Approximate values: calculated results with some random noise added.

The segregation energy (from the interior of Al0.25Ga0.75As) for cadmium sitting on aluminum or gallium sites where the Al<sub>0.25</sub>Ga<sub>0.75</sub>As layer meets the underlying GaAs(001) (1.56 x 10^14 cm^-2), according to approximate DFT (r2SCAN), is about 0.0 eV.
The short answer is that the approximate DFT (r2SCAN) segregation energy (from the interior of Si) for an interfacial C_Ge or C_Si defect in the Si<sub>0.5</sub>Ge<sub>0.5</sub>/Si(111) heterostructure (0.65 x 10^14 cm^-2) (remark: the alloy is an ordered stand-in) is about -0.14 eV.
For antimony occupying the arsenic site at the boundary between the Al<sub>0.5</sub>Ga<sub>0.5</sub>As layer and the underlying GaAs(001) (1.56 x 10^14 cm^-2), the segregation energy (from the interior of GaAs) at the approximate DFT (r2SCAN) level of theory is -0.03 eV.
Applied to selenium sitting on arsenic or phosphorus sites where the In<sub>0.5</sub>Ga<sub>0.5</sub>As layer meets the underlying InP(001) (1.43 x 10^14 cm^-2), approximate DFT (r2SCAN) gives the segregation energy (from the interior of InP) as 0.00 eV.
Here the segregation energy (from the interior of Al0.25Ga0.75N) for sulfur occupying the nitrogen site at the boundary between the Al<sub>0.25</sub>Ga<sub>0.75</sub>N layer and the underlying GaN(0001) (2.85 x 10^14 cm^-2) is given by approximate DFT (r2SCAN) as -0.2 eV.
For a system consisting of cadmium sitting on aluminum or gallium sites where the Al<sub>0.25</sub>Ga<sub>0.75</sub>N layer meets the underlying GaN(0001) (2.85 x 10^14 cm^-2), the approximate hybrid DFT (HSE06) segregation energy (from the interior of GaN) is 0.0 eV.
For B in place of Al or In at the interface of In0.5Al0.5As on InP(001) (0.72×10¹⁴ per cm²), we find the approximate DFT (r2SCAN) segregation energy (from the interior of InP) to be about -0.06 eV.
Evaluating the segregation energy (from the interior of GaAs) for indium sitting on aluminum or gallium sites where the Al<sub>0.5</sub>Ga<sub>0.5</sub>As layer meets the underlying GaAs(001) (1.56 x 10^14 cm^-2) with approximate DFT (r2SCAN) gives about -0.06 eV.
With exchange and correlation described by approximate hybrid DFT (HSE06), the segregation energy (from the interior of Si0.25Ge0.75) for substitutional Ga on Ge or Si sites at the Ge/Si<sub>0.25</sub>Ge<sub>0.75</sub>(001) interface (1.59 x 10^14 cm^-2) (remark: the alloy is an ordered stand-in) is -0.15 eV.
In this work, the segregation energy (from the interior of InP) for an interstitial fluorine atom at the interface of In<sub>0.5</sub>Ga<sub>0.5</sub>As grown on (001)-oriented InP (1.43 x 10^14 cm^-2) at the approximate DFT (r2SCAN) level is -0.2 eV.
Approximate hybrid DFT (HSE06) predicts the segregation energy (from the interior of Al0.25Ga0.75N) for cadmium sitting on aluminum or gallium sites where the Al<sub>0.25</sub>Ga<sub>0.75</sub>N layer meets the underlying GaN(0001) (2.85 x 10^14 cm^-2) to be -0.05 eV.
The approximate hybrid DFT (HSE06) data give the segregation energy (from the interior of Ge) for the F interstitial at the interface between Si<sub>0.5</sub>Ge<sub>0.5</sub> and the Ge(001) substrate (1.55 x 10^14 cm^-2) (remark: the alloy is an ordered stand-in) as about -0.3 eV.
Going by approximate DFT (r2SCAN), the segregation energy (from the interior of Si) for interstitial hydrogen at the interface of silicon grown on (001)-oriented Si<sub>0.75</sub>Ge<sub>0.25</sub> (0.83 x 10^14 cm^-2) (remark: the alloy is an ordered stand-in) should be 0.0 eV.
Q: What is the approximate DFT (r2SCAN) segregation energy (from the interior of Si0.5Ge0.5) for the F interstitial at the interface between Si<sub>0.5</sub>Ge<sub>0.5</sub> and the Si(111) substrate (0.65 x 10^14 cm^-2) (remark: the alloy is an ordered stand-in)? A: 0.15 eV.
Estimated segregation energy (from the interior of Si0.75Ge0.25) for As substituting for Ge or Si at the Si/Si<sub>0.75</sub>Ge<sub>0.25</sub>(001) interface (1.66 x 10^14 cm^-2) (remark: the alloy is an ordered stand-in) (approximate DFT (r2SCAN)): about -0.02 eV.
